| Formula | Symmetry | Functional | Remark | Result |
|---|---|---|---|---|
| amorphous As24Ge26Se50 | - | ML-r2SCAN+rVV10 | a learned potential made the glass | mean coordination 2.7 |
| Zn<sub>6</sub>Ga<sub>12</sub>Sn | #166 | ML-r2SCAN | - | mean sound speed 1.67 km/s |